Neural-network predictions for materials that may not exist (not calculations)

| Formula | Space group | Method | Room-temperature resistivity [μΩ cm] |
|---|---|---|---|
| Y2Ni2Pd | #71 | ML-r2SCAN meta-GGA | 26.4 |
| Yb4Lu3Mn8Al24 | #166 | ML-GGA-PBEsol | 77 |
| La3IrIn | #65 | ML-r2SCAN meta-GGA | 144 |
| Fe7Rh | #229 | ML-GGA-PBEsol | 7.7 |
| Th2IrCd | #225 | ML-r2SCAN meta-GGA | 36.8 |
| La2CuAl | #123 | ML-PBEsol + SOC | 62 |
| BaPb2 | R-3m | ML-r2SCAN meta-GGA | 69 |
| Ag7Au3Zn | #156 | ML-PBEsol + SOC | 6.1 |
| ZrCrAl5 | #123 | ML-r2SCAN meta-GGA | 20.4 |
| Np3UNi4Te2 | R-3m | ML-r2SCAN meta-GGA | 118 |
| TiNi3Si4 | #229 | ML-r2SCAN meta-GGA | 38.7 |
| NbLa3 | Pnma | ML-r2SCAN meta-GGA | 251 |
| Ca4Hf6Cu5N5 | #123 | ML-r2SCAN meta-GGA | 34.3 |
| Tb4HfNb3B16 | #12 | ML-r2SCAN meta-GGA | 14.1 |
| YbFeTa2 | #63 | ML-r2SCAN meta-GGA | 55 |
| Mn2Al2B | Cmcm | ML-GGA-PBEsol | 50 |